Rough figures, taken from calculations and perturbed at random

Task: estimate the approximate HSE06 hybrid DFT result for antisite B on the N sublattice (B_N) in h-boron nitride (remark: B_N(+1) may not be converged).
Answer: (+1/0) CTL above the VBM 0.94 eV

Q: What does approximate HSE06 hybrid DFT give for a pair made of a Sr-on-La substitution and a missing La atom (Sr_La–v_La) in rhombohedral lanthanum aluminate [R-3c]?
A: The pairing energy (Sr_La⁻¹ + v_La⁻² ⇌ (Sr_La-v_La)⁻³, > 0 is attractive) is -0.56 eV.

Task: estimate the approximate HSE06 hybrid DFT result for a pair made of a C-on-O substitution and an Y-on-Hf substitution (C_O–Y_Hf) in polar orthorhombic hafnium oxide [Pca2_1].
Answer: pairing energy (Fermi level in the middle of the gap, > 0 is attractive) 0.9 eV

Q: What does approximate HSE06 hybrid DFT give for a pair made of a C-on-O substitution and a Si-on-Ga substitution (C_O–Si_Ga) in monoclinic gallium oxide?
A: The (+1/0) CTL above the VBM is 2.59 eV.

Q: What does approximate HSE06 hybrid DFT give for a pair made of a Si-on-In substitution and a Te-on-As substitution (Si_In–Te_As) in CuAu-type As2GaIn (ordered arrangement of the alloy atoms)?
A: The pairing energy (neutral defects, > 0 is attractive) is -0.19 eV.

Q: What does approximate HSE06 hybrid DFT give for a pair made of a Mg-on-Hf substitution and an Y-on-Zr substitution (Mg_Hf–Y_Zr) in monoclinic HfZrO4 (HZO) [Pc] (ordered arrangement of the alloy atoms) (remark: the host may rearrange around Mg_Hf–Y_Zr(0))?
A: The (0/-1) CTL below the CBM is 4.69 eV.

Q: What does approximate HSE06 hybrid DFT give for a pair made of a Si-on-Ga substitution and the O self-interstitial (Si_Ga–O_i) in monoclinic InGaZnO4 (IGZO) [P2/m] (ordered arrangement of the alloy atoms)?
A: The pairing energy (Si_Ga⁺¹ + O_i⁰ ⇌ (Si_Ga-O_i)⁺¹, > 0 is attractive) is 0.13 eV.

Task: estimate the approximate r2SCAN meta-GGA result for Fe hopping between interstitial positions in rutile tin dioxide [P4_2/mnm] (triply positive, unpaired electrons: 5).
Answer: migration barrier along [0 0 1] 0.82 eV

Q: What does approximate HSE06 hybrid DFT give for a pair made of a F-on-O substitution and a missing O atom (F_O–v_O) in wurtzite beryllium oxide [P6_3mc]?
A: The pairing energy (F_O⁺¹ + v_O⁺² ⇌ (F_O-v_O)⁺³, > 0 is attractive) is -0.72 eV.

Task: estimate the approximate HSE06 hybrid DFT result for a pair made of Ga at a substitutional site and In at a substitutional site (Ga_Si–In_Si) in c-silicon.
Answer: pairing energy (neutral defects, > 0 is attractive) 0.92 eV

Q: What does approximate HSE06 hybrid DFT give for Cr hopping between interstitial positions in bulk 2H-tungsten diselenide [P6_3/mmc] (singly positive, unpaired electrons: 5)?
A: The migration energy in the (0 0 1) plane is 0.44 eV.

Task: estimate the approximate HSE06 hybrid DFT result for a pair made of a Mn-on-Ga substitution and a P-on-N substitution (Mn_Ga–P_N) in wurtzite gallium nitride [P6_3mc].
Answer: pairing energy (Mn_Ga⁺² + P_N⁰ ⇌ (Mn_Ga-P_N)⁺², > 0 is attractive) 0.74 eV

Q: What does approximate r2SCAN meta-GGA give for P hopping between interstitial positions in corundum alumina [R-3c] (net charge +5) (remark: r2SCAN's barrier changed by +0.91 eV from the smaller supercell to the larger, so it may not be converged in the cell's size)?
A: The 3D migration barrier is 3.55 eV.

Q: What does approximate HSE06 hybrid DFT give for a pair made of an O-on-As substitution and a Si-on-Ga substitution (O_As–Si_Ga) in zinc blende gallium arsenide?
A: The pairing energy (O_As⁺¹ + Si_Ga⁺¹ ⇌ (O_As-Si_Ga)⁺², > 0 is attractive) is 0.35 eV.

Task: estimate the approximate HSE06 hybrid DFT result for a pair made of a Nb-on-Zr substitution and a missing Zr atom (Nb_Zr–v_Zr) in monoclinic zirconia [P2_1/c].
Answer: (-3/-4) CTL below the CBM 0.67 eV

Q: What does approximate HSE06 hybrid DFT give for Mg on Ti's site next to a vacancy of Sr in tetragonal SrTiO3 [I4/mcm] (remark: sensitive to the host's soft mode; the perfect host can distort, which the reference lacks; Mg_Ti–v_Sr(-4) may not be converged)?
A: The pairing energy (Mg_Ti⁻² + v_Sr⁻² ⇌ (Mg_Ti-v_Sr)⁻⁴, > 0 is attractive) is -0.02 eV.

Task: estimate the approximate HSE06 hybrid DFT result for a pair made of a Ge-on-Si substitution and a P-on-C substitution (Ge_Si–P_C) in 4H-silicon carbide.
Answer: pairing energy (neutral defects, > 0 is attractive) -0.88 eV

Q: What does approximate HSE06 hybrid DFT give for Li migration by the interstitial mechanism in AlN [P63mc] (wurtzite, charge +1)?
A: The migration barrier along [0 0 1] is 1.88 eV.

Q: What does approximate r2SCAN meta-GGA give for migration of the Ag_Zr–v_Zr pair in rock salt zirconium nitride [Fm-3m]?
A: The 3D migration barrier is 3.02 eV.

Q: What does approximate HSE06 hybrid DFT give for a pair made of a C-on-P substitution and a C-on-P substitution (C_P–C_P) in cubic indium phosphide [F-43m]?
A: The (+2/-2) CTL above the VBM is 0.9 eV.

Task: estimate the approximate HSE06 hybrid DFT result for a N-on-O substitution (N_O) in α-quartz silica.
Answer: (0/-1) CTL above the VBM 3.65 eV

Task: estimate the approximate HSE06 hybrid DFT result for a pair made of a F-on-O substitution and a Zr-on-Y substitution (F_O–Zr_Y) in cubic yttrium oxide.
Answer: pairing energy (Fermi level in the middle of the gap, > 0 is attractive) -0.31 eV

Q: What does approximate HSE06 hybrid DFT give for Bi on Ge's site next to P on Ge's site in diamond-cubic Ge [Fd-3m]?
A: The pairing energy (neutral defects, > 0 is attractive) is 1.01 eV.

Q: What does approximate HSE06 hybrid DFT give for a pair made of a C-on-Si substitution and an O interstitial defect (C_Si–O_i) in β-silicon nitride (remark: C_Si–O_i(0) can rearrange into a lower defect; C_Si–O_i can rearrange into a lower defect)?
A: The pairing energy (C_Si⁰ + O_i⁰ ⇌ (C_Si-O_i)⁰, > 0 is attractive) is 2.06 eV.